Estimates only: a machine-learned model predicted what each named method would give, and no value below is a calculation or measurement. Some random noise has been added.

Modelling the Sn-Ru pair (Sn_Ga–Ruᵢ) in zinc blende GaAs (F4̄3m) with ML-HSE, one finds that the association energy for neutral pair from neutral constituents (> 0 is attractive) is about 0.27 eV.
Our ML-HSE estimate of the association energy (energy released on pairing) for neutral pair from neutral constituents for Ti on Ge's site next to interstitial Mo in diamond-cubic Ge (Fd-3m) is 1.84 eV.
In the case of the Al_i defect trapped by the vacancy-centred Bi3V cluster in Ge, the attachment energy (one extra neutral interstitial joining a neutral cluster, positive if bound) from ML-HSE is 2.7 eV.
For the Na-Zn pair (Na_i–Zn_Si) in diamond cubic elemental silicon (Fd-3m), the binding energy (positive if they attract) (between neutral defects) at the ML-HSE level of theory is 1.7 eV.
Entry for tungsten in an interstitial position adjacent to tungsten in an interstitial position in diamond-cubic Ge: ML-HSE binding energy (positive if they attract) (between neutral defects) = about 1.6 eV.
Note that the ML-r²SCAN dopant segregation energy (best interface site relative to the semiconductor interior, negative if the interface is preferred) for an interface between TiCu and Si(100) containing substitutional nitrogen on the Si site (remark: an idealized interface) is -2.50 eV.
Our ML-HSE estimate of the binding energy (positive if they attract) (between neutral defects) for a pair made of La-site Pt and Zr at an interstitial site in hexagonal La₂O₃ (P3̄m1) is 5.08 eV.
The ML-r²SCAN interfacial dopant segregation energy for an interstitial scandium atom where Nb meets Si(110) (remark: an idealized interface) is -2.6 eV.
ML-HSE predicts the association energy (neutral pair from neutral constituents, positive = bound) for the Pt_Ge–Ni_Ge complex in zinc-blende SiGe (modeled as an ordered alloy) to be 0.13 eV.
ML-r²SCAN segregation energy per atom (most stable interface position minus a position inside the semiconductor) for zinc on a host lattice site at the plane of contact between NiGe and Si(100) (remark: an idealized interface): -1.4 eV.
The table lists the ML-r²SCAN bulk-to-interface transfer energy (dopant energy at the best interface site minus that in the semiconductor) for CoSi<sub>2</sub> on Si(110) with one platinum atom in an interstitial position at the interface (remark: an idealized interface) as -1.25 eV.
The ML-HSE data give the binding energy E<sub>b</sub> (neutral defects, energy released on pairing) for Ni on Si's site next to S on Ge's site in zinc-blende SiGe (F-43m, an ordered alloy) as about 2.42 eV.
Entry for a F–Al defect pair (F_Ge–Al_Ge) in zinc-blende Si0.5Ge0.5 (ordered mixed crystal): ML-HSE pair binding energy (isolated defects minus complex) for neutral defects = about 1.3 eV.
Checked the ML-HSE binding energy (positive if they attract) (between neutral defects) for the Al interstitial paired with a Bi-on-Ge substitution (Al_i–Bi_Ge) in zincblende SiGe (F-43m, ordered arrangement of the alloy atoms) and got 0.34 eV.
Within ML-r2SCAN+rVV10, the impurity-modified work of separation for an overlayer of Sr(001) on YSi(010) (CrB structure) with boron impurities at 4.4e14 cm⁻² at the buried interface (remark: this method has passed no lab check, and failed one on pairs that react) comes to 1.3 J/m^2.
For an antimony–antimony defect pair (Sb_P–Sb_P) in GaP, the binding energy Eb (positive = bound) for neutral pair from neutral constituents expected from ML-HSE is 0.05 eV.
